Surrogate-model predictions

surrogate r2SCAN+rVV10 gives SrF$_2$(110) with a HfC(100) overlayer (remark: this method failed a lab check: work of separation) a work of separation W$_{sep}$ of 0.7 J m⁻².
surrogate r2SCAN+rVV10 gives ScNiSb(100) with a TiW(100) [bcc (100)] overlayer (remark: this method failed a lab check: work of separation) a work of separation W$_{sep}$ of 3 J m⁻².
surrogate r2SCAN+rVV10 predicts that R-3 La4Ti3O12(01-12) on Fdd2 PdF4(010) has a work of separation W$_{sep}$ of 1.8 J m⁻².
surrogate r2SCAN+rVV10 gives Ga(100) with an InTe(100) overlayer a work of separation W$_{sep}$ of 0.8 J m⁻².
surrogate r2SCAN+rVV10 predicts that Fm-3m ZrB12(111) on I4/mmm WSi2(110) has a work of separation W$_{sep}$ of 4.1 J m⁻².
surrogate r2SCAN+rVV10 predicts that ZnGeAs$_2$(110) with an AgCd$_2$GaS$_4$(100) overlayer has a work of separation W$_{sep}$ of 0.7 J m⁻².
surrogate r2SCAN+rVV10 predicts that AlGaAs$_2$(112) [zincblende (110)] with a ZnSe(110) overlayer has a work of separation W$_{sep}$ of 1.4 J m⁻².
surrogate r2SCAN+rVV10 predicts that P63/mmc TiSe(10-10) on Pbcm TlF(100) (remark: this method failed a lab check: work of separation) has a work of separation W$_{sep}$ of 0.2 J m⁻².
surrogate r2SCAN+rVV10 predicts that La$_2$O$_2$Te(103) with a HoHg(110) overlayer (remark: this method failed a lab check: work of separation) has a work of separation W$_{sep}$ of 1.3 J m⁻².
surrogate r2SCAN+rVV10 predicts that CuAlS$_2$(110) with a Cu$_2$ZnSnS$_4$(100) overlayer has a work of separation W$_{sep}$ of 0.6 J m⁻².
surrogate r2SCAN+rVV10 predicts that Re(0001) on Zr-ended ZrB2(0001) (aluminium diboride structure) (remark: this method has passed no lab check, and failed one on pairs that react) has a work of separation W$_{sep}$ of 4.9 J m⁻².
surrogate r2SCAN+rVV10 gives Ca$_4$P$_2$O(001) with a WC(10$\bar{1}$0) overlayer (remark: this method failed a lab check: work of separation) a work of separation W$_{sep}$ of 1.2 J m⁻².
surrogate r2SCAN+rVV10 gives Ta$_2$Si(101) with a LaPb$_3$(100) overlayer a work of separation W$_{sep}$ of 2.2 J m⁻².
surrogate r2SCAN+rVV10 predicts that the Ni(001)/molybdenum disilicide-type WSi$_2$(001) interface (remark: this method has passed no lab check, and failed one on pairs that react) has a work of separation W$_{sep}$ of 4.9 J m⁻².
surrogate r2SCAN+rVV10 predicts that Sr$_2$NBr(10$\bar{1}$4) with a SrTiO$_3$(110) overlayer has a work of separation W$_{sep}$ of 0.7 J m⁻².
surrogate r2SCAN+rVV10 predicts that CoSi(111) with a HfRu(100) overlayer has a work of separation W$_{sep}$ of 5 J m⁻².